cubic C (110)/cubic RuSi (110) interface by ML-r2SCAN+rVV10 with HSE06 band edges → valence band offset (film relative to the substrate) -0.94 eV
orthorhombic Rh₂S₃ (100)/β-TeO₃ (123̄2) interface by ML-r2SCAN+rVV10 with HSE06 band edges → valence band offset (film relative to the substrate) 2.52 eV
P4/nmm NaMgAs(001) on Fd-3m ZnGa2O4(110) by ML-r2SCAN+rVV10 with HSE06 band edges → valence band offset (film relative to the substrate) 3.71 eV
P-3m1 CaI2(0001) on P4/nmm SnO(001) by ML-r2SCAN+rVV10 with HSE06 band edges → valence band offset (film relative to the substrate) -2.65 eV
orthorhombic YCuS₂ (100)/pyrochlore La₂Zr₂O₇ (110) interface by ML-r2SCAN+rVV10 with HSE06 band edges → valence band offset (film relative to the substrate) 2.20 eV
R-3m Ba2NF(0001) on Pa-3 ZnSe2(110) by ML-r2SCAN+rVV10 with HSE06 band edges → valence band offset (film relative to the substrate) 0.67 eV
rhombohedral CaSnF₆ (011̄2)/wurtzite-derived Zn₂PN₃ (100) interface by ML-r2SCAN+rVV10 with HSE06 band edges → valence band offset (film relative to the substrate) -4.77 eV
matlockite-type PbBrF (001)/cubic GaAs (110) interface by ML-r2SCAN+rVV10 with HSE06 band edges → valence band offset (film relative to the substrate) -2.50 eV